Surrogate-model predictions

{"formula": "monoclinic HfO2", "sg": "P21/c", "case": "O(i)–O(Hf) pair", "xc": "surrogate HSE", "remark": "shallow levels aren't counted", "transition level above valence band (-2/-4) [eV]": 3.92}
{"formula": "zinc-blende SiC", "case": "vanadium at the C position next to Be at the Si position", "xc": "ML-estimated HSE", "binding energy (positive if they attract) (Be_Si(-1) + vanadium_C(+1) → Be_Si–vanadium_C(0)) [eV]": 2.62}